Machine-learning estimates, not calculations

We ran estimated HSE06 on interstitial Mn next to interstitial Na in hexagonal La2O3 in P-3m1 (remark: shallow levels aren't counted) and found that its transition level for +5/+4 relative to the VBM is 1.32 eV.